Learned estimates of DFT results for real and hypothetical materials.

Formula, Space group, Method, Bulk resistivity at room temperature [micro-ohm cm]
Sr3Ag4Ga4, I-43m, ML-PBEsol + spin-orbit coupling, 66
La5InSn5, P-6m2, ML-DFT (r2SCAN), 99
Zn3Co2Rh5, P4/mmm, ML-PBEsol + spin-orbit coupling, 10.1
ErZn2Si2, I4/mmm, ML-DFT (r2SCAN), 18.3
hexagonal U2Mo, -, ML-DFT (r2SCAN), 55
DyNi2Ge2, Pma2, ML-DFT (r2SCAN), 25.7
Ca2Sc2Ta3B3S7, Pmm2, ML-PBEsol + spin-orbit coupling, 31.0
Si2Al, I4/mcm, ML-PBEsol + spin-orbit coupling, 13.6
Mg8Zr3Si3Pt9Pb, P1, ML-DFT (r2SCAN), 51
MnInSi, P-1, ML-DFT (r2SCAN), 73
Ti5MnIr6, Immm, ML-DFT (PBEsol), 41.3
TiNiIrZn, I-4m2, ML-DFT (r2SCAN), 11.5
CaYZnIn6Ir, Pm, ML-DFT (PBEsol), 28.6
Cs2HfMn2Ni15Pd, P1, ML-DFT (r2SCAN), 38.5
Ti7TaC8, Fm-3m, ML-DFT (r2SCAN), 13.7
Ca8La4Ag3Pd9, P4/mmm, ML-DFT (PBEsol), 21.3
Ta3VAg3Au2, R3m, ML-DFT (PBEsol), 38.3
Sc7ZrO4, R3m, ML-DFT (r2SCAN), 135
BaMg, Amm2, ML-DFT (r2SCAN), 69
Y3CuSi4, R3, ML-DFT (r2SCAN), 47
W2SbC, Cmmm, ML-DFT (r2SCAN), 30.1
YZnSc4, I4/mmm, ML-DFT (r2SCAN), 88
V5MnRu4, P4/mmm, ML-DFT (r2SCAN), 30.8
Cu4AuZn5, P4/mmm, ML-DFT (PBEsol), 5.5